Formula, Symmetry, Method, Result
KAs₃O₄I₂, "P4̄2m, #111", ML-r2SCAN shifted to the HSE06 gap with spin–orbit coupling, refractive index along the c axis at 589 nm 2.2
FePt₂BaS₄, "I222, #23", ML-r2SCAN shifted to the HSE06 gap, predicted absorption onset energy minus bandgap 0.15 eV
PdCsCl₃, "Ibam, #72", ML-r2SCAN+rVV10 shifted to the HSE06 gap, refractive index n (λ = 589 nm) 1.9
GaNd₄SbS₉, "Aea2, #41", ML-r2SCAN+rVV10 and r2SCAN, elastic stiffness constant C66 29 GPa